Machine-learning estimates, not calculations

- film of tetragonal FePd(001) on orthorhombic InS(010): surrogate r2SCAN+rVV10 (remark: this method failed a lab check: work of separation) work of separation W_sep 2.5 J/m2
- film of B2 TbZn(100) on InSe(0001) [P6₃/mmc]: surrogate r2SCAN+rVV10 (remark: this method failed a lab check: work of separation) work of separation W_sep 2.5 J/m2
- I-4 Ni3P(110) on Fm-3m Xe(100): surrogate r2SCAN+rVV10 (remark: this method failed a lab check: work of separation) work of separation W_sep 0.3 J/m2
- film of tetragonal Nb₅Se₄(100) on rhombohedral Ga₂O₃(011̄2): surrogate r2SCAN+rVV10 (remark: this method failed a lab check: work of separation) work of separation W_sep 0.8 J/m2
- Fm-3m ThN(100) on Pa-3 MgSe2(110): surrogate r2SCAN+rVV10 (remark: this method failed a lab check: work of separation) work of separation W_sep 2.4 J/m2
- P6/mmm ThNi2(10-11) on P4/mmm CoPt(100): surrogate r2SCAN+rVV10 work of separation W_sep 4.4 J/m2
- Mg(0001) in contact with anti-anatase-structured Mo₂N(100): surrogate r2SCAN+rVV10 (remark: this method has passed no lab check, and failed one on pairs that react) work of separation W_sep 2.3 J/m2
- film of antifluorite Ir₂P(110) on FeB-type ZrGe(001): surrogate r2SCAN+rVV10 work of separation W_sep 3.2 J/m2
- R-3m Ba2PCl(01-12) on F-43m GaP(111)B: surrogate r2SCAN+rVV10 work of separation W_sep 1.1 J/m2
- Co(0001) on C-ended W2C(110) (ζ-Fe2N structure): surrogate r2SCAN+rVV10 (remark: this method has passed no lab check, and failed one on pairs that react) work of separation W_sep 3.5 J/m2
- film of MgCu2-type NdPt₂(100) on cubic Ca(100): surrogate r2SCAN+rVV10 work of separation W_sep 2.5 J/m2
- film of α-Co₂Si(001) on bcc Cr(100): surrogate r2SCAN+rVV10 work of separation W_sep 3.9 J/m2
- CoAl(110) on C-ended Ti3AlC(111) (antiperovskite structure): surrogate r2SCAN+rVV10 (remark: this method has passed no lab check, and failed one on pairs that react) work of separation W_sep 4.1 J/m2
- Pm-3m CoAl(110) on Fm-3m ScSb(100): surrogate r2SCAN+rVV10 work of separation W_sep 2.1 J/m2
- film of CsCl-type PrMg(100) on face-centered cubic Pd(100): surrogate r2SCAN+rVV10 work of separation W_sep 4.2 J/m2
- film of B1 NdSb(100) on tetragonal ZrH₂(101): surrogate r2SCAN+rVV10 work of separation W_sep 1.2 J/m2
- Cc Ga2Se3(010) on C2/c CaGa4O7(110): surrogate r2SCAN+rVV10 work of separation W_sep 1.2 J/m2
- film of tetragonal MoSi₂(101) on monoclinic LaNbO₄(110): surrogate r2SCAN+rVV10 (remark: this method failed a lab check: work of separation) work of separation W_sep 0.9 J/m2
- film of cubic Si(110) on rhombohedral Fe₂O₃(011̄2): surrogate r2SCAN+rVV10 work of separation W_sep 2.1 J/m2
- film of MAX-phase Ti₂GaN(0001) on hexagonal Co(101̄1): surrogate r2SCAN+rVV10 work of separation W_sep 5.3 J/m2
- Pm-3m RbHgF3(110) on P-4m2 HgCdTe2(001) [zincblende (100)]: surrogate r2SCAN+rVV10 work of separation W_sep 0.4 J/m2
- Os(0001) in contact with monazite-structured LaPO₄(010): surrogate r2SCAN+rVV10 (remark: this method failed a lab check: a work of adhesion's change between two substrates) work of separation W_sep 0.7 J/m2
- P63/mmc Ti2AlN(0001) on Fm-3m K2Te(111): surrogate r2SCAN+rVV10 (remark: this method failed a lab check: work of separation) work of separation W_sep 1 J/m2
- Hf(0001) in contact with Fe2P-structured Pd₂Si(0001): surrogate r2SCAN+rVV10 (remark: this method has passed no lab check, and failed one on pairs that react) work of separation W_sep 4 J/m2